Estimates, from a fitted model

# ML-estimated shear wave velocity [m/s]
La5IO7: 2543
TbPS: 3157
In2NiTe4: 1610
Cu0.92Cr0.08Cl: 1777
Ba0.42O4N6.59Sn5.41: 3504
KTeI5: 1097
CaFe2N0.39P1.61: 3509
Na4BeAs2: 2354
Ba0.92Ni4Sb8.45Sn3.55: 2394
CrAgTe2: 1580
ZrNbFe: 2508